Compound; Symmetry; System; Functional; Remark; Result
amorphous P28Se49Ta23; -; -; ML-r2SCAN+rVV10; a learned potential made the glass; Young modulus 35.7 GPa
LiIn2PSe2; I-4m2; -; ML-HSE06; -; estimated band gap 1.86 eV
GaN/In0.1875Al0.625Ga0.1875N on ZnO(10−10); -; -; ML-HSE06 + SOC; this method failed a lab check; valence-band offset (GaN minus In0.1875Al0.625Ga0.1875N) 0.22 eV
CaZrO3(001) (Pnma)/GaSb(110) (F-43m) stack; -; -; ML-r2SCAN+rVV10; this method failed a lab check; ideal work of separation (W_sep) 0.92 J/m2
a-SiO2/(Ta,Li)O_x/a-HfO2 (Ta:Li = 75:25 in the interlayer); -; -; ML-r2SCAN; "a learned potential made the glass; this method failed a lab check; the HfO2 is largely crystalline"; V_t shift -0.488 V
manganese in aluminum at 550 K; -; -; ML-r2SCAN; -; ΔG_seg at grain boundaries -0.10 eV
Co3 Ga1 In1 Mn1; I4mm, #107; -; ML-r2SCAN; -; modulus of rigidity 79 GPa
amorphous W66Ta20P14 oxide; -; -; ML-r2SCAN+rVV10; a learned potential made the glass; ΔE_f -2.36 eV/atom
SrTeO4; I41/a; -; ML-r2SCAN; -; effective mass of electrons 0.52 m0
amorphous Ge40S46Se14; -; -; ML-r2SCAN; a learned potential made the glass; low-frequency dielectric constant 10.7
Fe1 S6 Sc2 Ta1; Imm2, #44; -; ML-HSE06; -; estimated band gap 0.33 eV
InN(11-20) (P6_3mc)/Ge(110) (Fd-3m) heterojunction, coincidence cell 2; -; -; ML-r2SCAN+rVV10 with HSE06 band edges; -; valence-band offset (InN minus Ge) -1.43 eV
Cl6 Cs2 Na1 V1; P1, #1; -; ML-HSE06; -; electronic dielectric constant 2.79
KAu2As; I-42d; -; ML-r2SCAN+rVV10; -; directionally averaged lattice thermal conductivity κ_l at 300 K for a monoisotopic composition (Peierls–Boltzmann equation, r2SCAN) 0.51 W/(m·K)
Y2Cu4ZnSi3; P-4m2; -; ML-r2SCAN; -; modulus of rigidity 65 GPa
Mn9Cr9Ni4Bi4O36; R3m; -; ML-r2SCAN; -; formation energy -1.97 eV/atom
C6H7NO6S2; P-1, #2; -; ML-HSE06; -; estimated band gap 4.79 eV
Sb1 Sn1; Fm-3m, #225; -; ML-r2SCAN; -; B_0 56 GPa
Ba1 S2 Se2 Y2 (010); Pnma, #62; -; ML-r2SCAN+rVV10; -; E_vac − E_VBM 5.16 eV
NbIr2Ba3; P-3m1; (10-18) surface; ML-r2SCAN+rVV10; -; surface energy per unit area 0.41 J/m2
TiN(001) in contact with Nb2O5(100) (B-type pentoxide type); -; -; ML-r2SCAN+rVV10; this method failed a lab check; separation work 1.39 J/m2
K1 O8 Te2 Tl1; P3m1, #156; -; ML-r2SCAN; -; ε(0) 10.4
Al1 B3 W3; Cmcm, #63; -; ML-r2SCAN; -; B_0 305 GPa
N5 Ti3 V2; P6_3/mmc, #194; -; ML-HSE06; -; estimated band gap 0.00 eV